ML estimates for known or invented materials (not first-principles results):

Compound; Space group; Theory; m_h* [m_0]
PdIr₂InSm₂O₁₂; P-31c, trigonal; ML-r²SCAN; 7.3
CrAs2F12; P-1; ML-r²SCAN+U+rVV10; 46